Estimates from a network trained on simulations (not first-principles results)

Q: What does ML-r2SCAN+rVV10 with HSE06 band edges give for v_{In} in InSi2Sb (No. 7) (remark: further charges may be stable)?
A: The transition level above valence band (0/-1) is 0.07 eV.

Q: What does ML-r2SCAN with HSE06 band edges give for K_{Ba} in BaNbSbO6 (No. 163) (remark: further charges may be stable)?
A: The transition level above valence band (0/-1) is 0.91 eV.

Task: estimate the ML-r2SCAN+rVV10 with HSE06 band edges result for S_{Mg} in Dy4Ho2Mg3S12 (No. 160) (remark: further charges may be stable; 4f levels left out).
Answer: transition level above valence band (0/-1) 1.50 eV

Task: estimate the ML-r2SCAN+rVV10 with HSE06 band edges result for S_{N} in C9H5N3 (No. 14) (remark: further charges may be stable).
Answer: transition level above valence band (0/-1) 2.98 eV

Task: estimate the ML-HSE06 result for Cu_{i} in Gd3AmI12 (No. 1) (remark: further charges may be stable).
Answer: transition level above valence band (0/-1) 1.97 eV

Task: estimate the ML-r2SCAN+rVV10 with HSE06 band edges result for Rh on O's site in C3H8ON2 (P21212) (remark: further charges may be stable).
Answer: transition level above valence band (0/-1) 4.01 eV

Q: What does ML-HSE06 give for Mn_{O} in TbPO4 (No. 141) (remark: further charges may be stable; 4f levels left out)?
A: The transition level above valence band (0/-1) is 5.38 eV.

Q: What does ML-r2SCAN with HSE06 band edges give for Ta_{Ba} in Ba2TaN3 (No. 15) (remark: further charges may be stable)?
A: The transition level above valence band (0/-1) is 3.00 eV.

Task: estimate the ML-DD-RSH-CAM result for Ag vacancy in BaYAgSe3 (Cmcm) (remark: further charges may be stable).
Answer: transition level above valence band (0/-1) 0.05 eV

Task: estimate the ML-DD-RSH-CAM result for N on O's site in KLi4NbO5 (P-1) (remark: further charges may be stable).
Answer: transition level above valence band (0/-1) 3.32 eV

Task: estimate the ML-HSE06 result for O_{P} in TlAl3P4 (No. 215) (remark: further charges may be stable).
Answer: transition level above valence band (0/-1) 1.22 eV

Q: What does ML-DD-RSH-CAM give for K_{Ba} in Ruddlesden–Popper Ba3Zr2O7 (remark: further charges may be stable)?
A: The transition level above valence band (0/-1) is 1.69 eV.